Rough figures, taken from calculations and perturbed at random

* monoclinic HfO2, nearest-neighbor pair of indium on the hafnium site and aluminum in place of one hafnium atom: approximate HSE06 (remark: the host may rearrange around Al_Hf–In_Hf(0)) 0/-2 level relative to the VBM 1.76 eV
* corundum (Al2O3), silicon atom occupying an aluminum site beside carbon in place of one oxygen atom: approximate HSE06 (remark: C_O–Si_Al(+5) has rearranged away from the named sites; C_O–Si_Al(+5) may not be converged; the host may rearrange around C_O–Si_Al(+5)) transition level above valence band (+5/+3) 1.25 eV
* cubic diamond (C), C vacancy: approximate HSE06 transition level above valence band (-1/-2) 4.54 eV
* wurtzite GaN, Al on the Ga sublattice adjacent to a single Fe atom replacing Ga: approximate HSE06 ε(0/-1) referenced to the valence band edge 3.24 eV